Estimated by a model fitted to DFT

Q: What does estimated r2SCAN+rVV10 give for Fm-3m Ir2P(111) on P63/mmc Pt2Si3(0001)?
A: The W_sep is 3.98 J m⁻².

Task: estimate the estimated r2SCAN+rVV10 result for Pm-3m HoTl(111) on Pnma SnS(100) (remark: this method failed a lab check: work of separation).
Answer: W_sep 1.5 J m⁻²

Task: estimate the estimated r2SCAN+rVV10 result for NbGa3(101) (I4/mmm) deposited on CoSn2(101) (I4/mcm).
Answer: W_sep 2.07 J m⁻²

Q: What does estimated r2SCAN+rVV10 give for Ni3Sn4(001) (C2/m) deposited on Al(100) (Fm-3m)?
A: The W_sep is 2.26 J m⁻².

Task: estimate the estimated r2SCAN+rVV10 result for RhTe(10-10) (P63/mmc) deposited on FePt(001) (P4/mmm).
Answer: W_sep 3.06 J m⁻²

Q: What does estimated r2SCAN+rVV10 give for TbMg(111) (Pm-3m) deposited on Be(0001) (P63/mmc)?
A: The W_sep is 2.28 J m⁻².

Task: estimate the estimated r2SCAN+rVV10 result for TbMg(110) (Pm-3m) deposited on ZnF2(100) (P42/mnm) (remark: this method failed a lab check: work of separation).
Answer: W_sep 3.21 J m⁻²

Q: What does estimated r2SCAN+rVV10 give for Rh2P(110) (Fm-3m) deposited on NdAlO3(10-14) (R-3c) (remark: this method failed a lab check: work of separation)?
A: The W_sep is 1.35 J m⁻².

Task: estimate the estimated r2SCAN+rVV10 result for CrB4(100) (Pnnm) deposited on PbSe(110) (Fm-3m) (remark: this method failed a lab check: work of separation).
Answer: W_sep 2.14 J m⁻²

Q: What does estimated r2SCAN+rVV10 give for CaSnO3(010) (Pnma) deposited on Rb2Se3(010) (Cmc21)?
A: The W_sep is 0.81 J m⁻².

Task: estimate the estimated r2SCAN+rVV10 result for TbTe(100) (Fm-3m) deposited on Ru(10-10) (P63/mmc).
Answer: W_sep 2.84 J m⁻²

Task: estimate the estimated r2SCAN+rVV10 result for Rh2P(100) (Fm-3m) deposited on Mo2N(101) (I41/amd).
Answer: W_sep 5.29 J m⁻²

Task: estimate the estimated r2SCAN+rVV10 result for P21/c Co2Al9(101) on Pnnm InS(101) (remark: this method failed a lab check: work of separation).
Answer: W_sep 1.55 J m⁻²

Task: estimate the estimated r2SCAN+rVV10 result for HfO2(111) (Fm-3m) deposited on InN(0001)A (P63mc).
Answer: W_sep 1.7 J m⁻²

Q: What does estimated r2SCAN+rVV10 give for Mn2Au(110) (I4/mmm) deposited on Mo5Ge3(110) (I4/mcm)?
A: The W_sep is 3.15 J m⁻².

Task: estimate the estimated r2SCAN+rVV10 result for Au(111) on top of Bi2O3(−101) (bismite structure) (remark: this method failed a lab check: a work of adhesion's change between two substrates).
Answer: W_sep 0.76 J m⁻²

Q: What does estimated r2SCAN+rVV10 give for V3B2(100) (P4/mbm) deposited on CoPt(001) (P4/mmm)?
A: The W_sep is 5.38 J m⁻².

Q: What does estimated r2SCAN+rVV10 give for I4/mmm WSi2(110) on P42/mnm TiO2(101) (remark: this method failed a lab check: work of separation)?
A: The W_sep is 1.82 J m⁻².

Q: What does estimated r2SCAN+rVV10 give for P42/mnm ZnF2(100) on R-3m AgScO2(0001)?
A: The W_sep is 0.47 J m⁻².

Q: What does estimated r2SCAN+rVV10 give for Pm-3m YbHg(100) on Pm-3m HoTl(110)?
A: The W_sep is 1.96 J m⁻².

Task: estimate the estimated r2SCAN+rVV10 result for P-3m1 Ni2In3(0001) on Pnma LaYO3(110) (remark: this method failed a lab check: work of separation).
Answer: W_sep 0.96 J m⁻²

Q: What does estimated r2SCAN+rVV10 give for K2PtCl6(100) (Fm-3m) deposited on AgCd2GaS4(100) (Pmn21)?
A: The W_sep is 0.32 J m⁻².

Task: estimate the estimated r2SCAN+rVV10 result for ScSb(100) (Fm-3m) deposited on Nb3Ge(100) (Pm-3n).
Answer: W_sep 1.93 J m⁻²

Q: What does estimated r2SCAN+rVV10 give for P4/mmm FePt(100) on P21/c Co2Al9(001)?
A: The W_sep is 4.39 J m⁻².